Estimates, from a fitted model

Meanwhile, the ML-estimated optical dielectric constant of As2 Ba2 S7 [P-1] is 5.1.
Meanwhile, the ML-estimated optical dielectric constant of Br1 Ca1 F7 Sn3 is 3.05.